formula & space group & theory & resistivity at 300 K [μΩ cm] \\
\hline
Mn2InN & P4/nmm & ML-r2SCAN & 48 \\